Values estimated by a neural network for real and hypothetical materials (not first-principles results):

When paired Ir-on-Zn and Zn-on-Ir antisites in NiIr<sub>2</sub>Zn<sub>4</sub> in I4/mmm (charge: 0) is calculated with ML-r²SCAN, the energy to exchange two nearby atoms is 0.87 eV. When paired Zn-on-Mg and Mg-on-Zn antisites in Na<sub>2</sub>Mg<sub>3</sub>Zn<sub>2</sub>Te<sub>6</sub> in R3m (charge: 0) is calculated with ML-r²SCAN+rVV10, the energy to exchange two nearby atoms is -0.15 eV.